Output of a DFT surrogate for materials that may not exist:

La2CoCu2 intermetallic (Cmcm)
functional: ML-r2SCAN meta-GGA
unscreened plasma frequency: 2.6 eV